Machine-learning estimates, not calculations

PbCl2(100) [Pnma] covered by AlTaO4(010) [Pbcn] by estimated r2SCAN+rVV10 -> work of separation 0.5 J/m²
PbSe(100) [Fm-3m] covered by HfO2(111) [Fm-3m] by estimated r2SCAN+rVV10 -> work of separation 0.6 J/m²
InSb(110) [F-43m] covered by K2PdCl6(110) [Fm-3m] by estimated r2SCAN+rVV10 -> work of separation 0.7 J/m²
Cr(110)/BiOCl(001) by estimated r2SCAN+rVV10 (remark: this method failed a lab check: a work of adhesion's change between two substrates) -> work of separation 1.2 J/m²
FeP2(001) [Pnnm] covered by MoO2(10-1) [P2_1/c] by estimated r2SCAN+rVV10 (remark: this method failed a lab check: work of separation) -> work of separation 2.3 J/m²
Sb2Te3(0001) [R-3m] covered by HfGe2(010) [Cmcm] by estimated r2SCAN+rVV10 (remark: this method failed a lab check: work of separation) -> work of separation 1.1 J/m²
SrCaGe(001) [Pnma] covered by ThOTe(001) [P4/nmm] by estimated r2SCAN+rVV10 -> work of separation 0.6 J/m²
YZn(100) [Pm-3m] covered by Ta2Ni(110) [I4/mcm] by estimated r2SCAN+rVV10 -> work of separation 3.9 J/m²
C2/m TiO(201) on I4/mcm AgAuF4(110) by estimated r2SCAN+rVV10 (remark: this method failed a lab check: work of separation) -> work of separation 4.3 J/m²
NbN(10-12) [P-6m2] covered by Mg(10-11) [P6_3/mmc] by estimated r2SCAN+rVV10 -> work of separation 2.8 J/m²
Lu2Sn2O7(110) [Fd-3m] covered by Yb(110) [Fm-3m] by estimated r2SCAN+rVV10 (remark: this method failed a lab check: work of separation) -> work of separation 3.5 J/m²
R-3m RbYS2(11-20) on P63/mmc GaS(0001) by estimated r2SCAN+rVV10 -> work of separation 0.3 J/m²